Machine-learning estimates, not calculations

| Formula | Functional | Remark | Work of separation W$_{sep}$ [J/m2] |
|---|---|---|---|
| P42/mnm V8N(100) on P2/c ScNbO4(110) | ML-r2SCAN+rVV10 | this method failed a lab check: work of separation | 2.21 |
| Pt$_3$Sn(111) in contact with anti-anatase-type Mo$_2$N(101) | ML-r2SCAN+rVV10 | this method has passed no lab check, and failed one on pairs that react | 3.12 |